Estimates for ideal, clean interfaces

Within estimated r²SCAN+rVV10, I4/mcm Mo2B(001) on P-3m1 SrZn2P2(10-11) (remark: this method failed a lab check: work of separation) is found to have an ideal work of separation (W$_{sep}$) of 2.2 J m⁻².
LaPd$_{3}$(100) on top of P$_{2}$O$_{5}$(100) was studied in estimated r²SCAN+rVV10 (remark: this method failed a lab check: work of separation), where its ideal work of separation (W$_{sep}$) equals 0.7 J m⁻².
SrPd$_{2}$(110) on top of Nb$_{2}$GaC(10-10) was studied in estimated r²SCAN+rVV10, where its ideal work of separation (W$_{sep}$) equals 2.27 J m⁻².
ThOSe(001) on top of ZnSiAs$_{2}$(100) was studied in estimated r²SCAN+rVV10, where its ideal work of separation (W$_{sep}$) equals 0.4 J m⁻².
P4/mcc NbTe4(100) on Fd-3m Ge(110) was studied in estimated r²SCAN+rVV10 (remark: this method failed a lab check: work of separation), where its ideal work of separation (W$_{sep}$) equals 0.79 J m⁻².
I-42d AgGaS2(101) on I4/mmm Ba3In2O6(001) was studied in estimated r²SCAN+rVV10, where its ideal work of separation (W$_{sep}$) equals 0.78 J m⁻².
Within estimated r²SCAN+rVV10, InGaSb$_{2}$(001) [zincblende (100)] on top of Cu$_{2}$CdSnS$_{4}$(001) is found to have an ideal work of separation (W$_{sep}$) of 0.52 J m⁻².
tetragonal MoO$_{2}$(001) on top of ZrRh$_{3}$(100) was studied in estimated r²SCAN+rVV10, where its ideal work of separation (W$_{sep}$) equals 2.8 J m⁻².